Rough figures, taken from calculations and perturbed at random

β-Ga2O3, nearest-neighbour configuration of the V_Ga defect and a single In atom replacing Ga | approximate HSE06 (remark: In_Ga–v_Ga can rearrange into a lower defect) | 0/-1 thermodynamic level below the CBM: 3.12 eV
α-quartz SiO2, Hf occupying one Si site immediately neighbouring C at a site normally held by Si | approximate HSE06 (remark: C_Si–Hf_Si can rearrange into a lower defect) | +1/0 level below the conduction band minimum: 6.95 eV
α-Al2O3, vacancy on the Al site | approximate HSE06 (remark: v_Al(+3) can rearrange into a lower defect; the host may rearrange around v_Al(+3); v_Al(+2) can rearrange into a lower defect; the host may rearrange around v_Al(+2); v_Al can rearrange into a lower defect) | transition level below conduction band (+3/+2): 8.3 eV
2H-WSe2 (P63/mmc), nearest-neighbour configuration of the H interstitial and the V_W defect | approximate HSE06 | transition level below conduction band (0/-1): 1.01 eV